crystal & symmetry & theory & size of hydrostatic d [pC/N] \\
\hline
Na4HfTe4 & I-42m & ML-r²SCAN+rVV10 and r²SCAN & 0.16 \\
Ag₂BInSe₄ & I4̄, no. 82 & ML-r²SCAN & 0.00 \\
Be₅CdSb₂Te₆Zn & P6̄2m, no. 189 & ML-r²SCAN+rVV10 and r²SCAN & 0.23 \\
AlMgNdTe₄ & I4̄, no. 82 & ML-r²SCAN+rVV10 and r²SCAN & 0.33 \\
AgCu2AsS4 & Pmn21 & ML-r²SCAN & 0.64 \\
AlBiP₂Se₄ & I4̄2m, no. 121 & ML-r²SCAN+rVV10 and r²SCAN & 1.04 \\
AsP₃Sn₂Zn₂ & C2, no. 5 & ML-r²SCAN & 0.28 \\
MgBeSe2 & Pmc21 & ML-r²SCAN & 0.58 \\
F₆Na₂Ti & P6₃mc, no. 186 & ML-r²SCAN & 2.45 \\
Ba₃Ga₄O₉ & Cmm2, no. 35 & ML-r²SCAN & 0.99 \\
Bi(SeO3)Br & P212121 & ML-r²SCAN & 0.00 \\
AsAuMoS & P3m1, no. 156 & ML-r²SCAN & 0.69 \\
HgS₂Zn & P4̄m2, no. 115 & ML-r²SCAN+rVV10 and r²SCAN & 0.01 \\
CuKS₄Zn₂ & I4̄2m, no. 121 & ML-r²SCAN & 0.07 \\
Ca₄OPSb & I4mm, no. 107 & ML-r²SCAN & 4.38 \\
BiO₆Sc₂V & P1, no. 1 & ML-r²SCAN+U and HSE06 & 13.33 \\